ML estimates for known or invented materials.

Formula  Symmetry  System  Theory  Remark  Result
W₂Y₃SbO₁₂  P2  -  ML-r²SCAN  -  electronic part of the relative permittivity at the r²SCAN level 4.92
C₁₂H₁₅N₃S  P1̄  -  ML-r²SCAN+rVV10  -  me* 5.2 m₀
ordered PtGa₀.₅Al₀.₅  P2₁  -  ML-r²SCAN+rVV10  -  shear modulus G 73 GPa
BiCdLi  Pnma  (011) slab  ML-r²SCAN+rVV10  -  surface energy σ 0.47 J/m2
single-layer hafnium disulfide/iridium(110) interface  -  -  ML-r²SCAN+rVV10  -  unrelaxed W_sep 2.07 J/m2
a-Ga₁₄As₁₀Te₃₈Se₃₈  -  -  an ML model of a learned potential  -  density ρ 5.01 g cm⁻³
Th₂ScRbO₆  R3̄  -  ML-GW (G0W0@r²SCAN)  -  predicted band gap 6.42 eV
MgLiKBr₄  Pmc2₁  -  ML-r²SCAN  -  κL (avg., isotopically pure, 300 K, r2SCAN-BTE) 0.77 W/m·K
rock-salt magnesium oxide (100)/trigonal hafnium diselenide (0001) heterointerface, coincidence cell 2  -  -  ML-r²SCAN+rVV10 with HSE06 band edges  -  band offset VBM(film) − VBM(substrate) -0.66 eV
Be₆BPO₄N₄  Pnma  -  ML-r²SCAN  -  εs 7.5
SnRhCrO₆  P4₂nm  -  ML-r²SCAN+U  without LO-TO splitting  maximum zone-center phonon frequency (no LO-TO splitting) 747 cm^-1
SrPtO3  C2/m  -  ML-r²SCAN  -  κL (avg., isotopically pure, 300 K, r2SCAN-BTE) 13.4 W/m·K
amorphous Ga46Ti30Al24 oxide  -  -  ML-r²SCAN  a learned potential made the glass  predicted E_gap (incl. tail states) 3.22 eV
RhSn/InGaP₂(110) Schottky junction  -  -  ML-r²SCAN  -  interfacial energy γ 0.69 J/m2
TiTa₆Ba₂Te₃O₂₅  R3̄m  (011̄5) slab, from the bulk band edges  ML-r²SCAN  -  ionization potential 7.08 eV
amorphous 31.6Al₂O₃·28.9SiO₂·21.1ZrO₂·18.4HfO₂  -  -  ML-r²SCAN+rVV10  a learned potential made the glass  Young's modulus of elasticity 125 GPa
PdTeO₃  P2₁/m  -  ML-r²SCAN and r²SCAN+rVV10  -  εs 9.7
Ru₂B₃/InGaP₂(110) Schottky junction  -  -  ML-r²SCAN  -  interfacial energy γ 1.11 J/m2
CuLiSr₆Ge₆  Cmm2  -  ML-r²SCAN  -  predicted band gap 0.00 eV
amorphous 80.2In₂O₃·10.8SiO₂·9SnO₂  -  -  ML-r²SCAN+rVV10  a learned potential made the glass  Young's modulus of elasticity 107 GPa
a-As₅₃Se₄₇  -  -  ML-r²SCAN with HSE06's shift  a learned potential made the glass; this method failed a lab check  predicted Eg (Tauc) 1.38 eV
Na2Ni2AsPS8  I4/mcm  -  ML-r²SCAN  -  κL (avg., isotopically pure, 300 K, r2SCAN-BTE) 0.86 W/m·K
Cd₄HfGe₃O₁₂  P6₃/m  (0001) slab  ML-r²SCAN+rVV10  -  ionization potential 6.51 eV
Li₂VO₆P  P2₁/c  -  ML-r²SCAN  without LO-TO splitting  maximum zone-center phonon frequency (no LO-TO splitting) 1181 cm^-1